Machine-learning estimates, not calculations

With surrogate r2SCAN+rVV10, we obtain for CoSi2(111) (Fm-3m)/Mo5Ge3(110) (I4/mcm) an interfacial work of separation of 3.5 J/m². With surrogate r2SCAN+rVV10, we obtain for PtCoO2(01-12) (R-3m)/LaPb3(110) (Pm-3m) an interfacial work of separation of 2 J/m². Calculations on AgScO2(0001) (R-3m)/Si(100) (Fd-3m) with surrogate r2SCAN+rVV10 yield an interfacial work of separation of 2 J/m². With surrogate r2SCAN+rVV10, we obtain for MoC(10-10) (P-6m2)/Ca3BiN(110) (Pm-3m) (remark: this method failed a lab check: work of separation) an interfacial work of separation of 1.3 J/m². With surrogate r2SCAN+rVV10, we obtain for MoS2(0001) (P63/mmc)/ZrSe3(001) (P21/m) an interfacial work of separation of 0.3 J/m². Calculations on CdSe(11-20) (P63mc)/MnS(100) (Fm-3m) with surrogate r2SCAN+rVV10 yield an interfacial work of separation of 0.5 J/m². Calculations on Pm-3m TlCl(110) on P-3m1 Ag2BaS2(0001) with surrogate r2SCAN+rVV10 yield an interfacial work of separation of 0.6 J/m². Calculations on NiS(11-20) (R3m)/Ta2GaC(0001) (P63/mmc) with surrogate r2SCAN+rVV10 yield an interfacial work of separation of 4 J/m². With surrogate r2SCAN+rVV10, we obtain for Fd-3m ZrMo2(111) on Fm-3m Ca(111) an interfacial work of separation of 2.4 J/m². Calculations on NbAs(103) (I41md)/PrMg(110) (Pm-3m) with surrogate r2SCAN+rVV10 yield an interfacial work of separation of 2.3 J/m². Calculations on R32 Ni3S2(21-31) on Fm-3m Cu(111) with surrogate r2SCAN+rVV10 yield an interfacial work of separation of 1.8 J/m². Calculations on FeCo(110) (Pm-3m)/ScSi(111) (Cmcm) with surrogate r2SCAN+rVV10 yield an interfacial work of separation of 3.3 J/m². Calculations on Te3SeO8(001) (P-1)/Se(10-10) (P3121) with surrogate r2SCAN+rVV10 yield an interfacial work of separation of 0.2 J/m². Calculations on Nb2C(201) (Pnma)/ThN(111) (Fm-3m) with surrogate r2SCAN+rVV10 yield an interfacial work of separation of 3.3 J/m². With surrogate r2SCAN+rVV10, we obtain for Si(100) (Fd-3m)/Ca2PI(10-14) (R-3m) an interfacial work of separation of 1.1 J/m². With surrogate r2SCAN+rVV10, we obtain for P63/mmc TiSe(10-10) on Pm-3m Ni3Si(110) an interfacial work of separation of 2.9 J/m².